Calculated results with some random noise added

crystal	space group	system	method	result
monoclinic HfO2	-	complex of Sr on the Hf site and a H_i interstitial	approximate HSE06	ε(-1/-3) referenced to the valence band edge 4.99 eV
m-ZrO2	-	Sc substituting for Zr and a single O vacancy on neighbouring sites	approximate HSE06	thermodynamic charge transition level (0/-1) from the valence band 4.08 eV
wurtzite GaN	P63mc	cadmium replacing a gallium atom beside cadmium on the gallium site	approximate HSE06	binding energy (positive if they attract) (Fermi level at the conduction band's bottom) -0.35 eV